Machine-learning estimates, not calculations

Task: estimate the ML-estimated r2SCAN+rVV10 result for HfN(001) covered by Y(0001) (remark: this method has passed no lab check, and failed one on pairs that react).
Answer: interfacial work of separation 2.56 J m⁻²

Task: estimate the ML-estimated r2SCAN+rVV10 result for Al(100)/Ga$_{2}$Se$_{3}$(010) (remark: this method failed a lab check: work of separation).
Answer: interfacial work of separation 0.82 J m⁻²

Q: What does ML-estimated r2SCAN+rVV10 give for BaNbO$_{3}$(110)/Sb$_{2}$Se$_{3}$(100) (remark: this method failed a lab check: work of separation)?
A: The interfacial work of separation is 0.85 J m⁻².

Task: estimate the ML-estimated r2SCAN+rVV10 result for P4/mmm CoPt(101) on P6/mmm HfB2(11-20).
Answer: interfacial work of separation 3.89 J m⁻²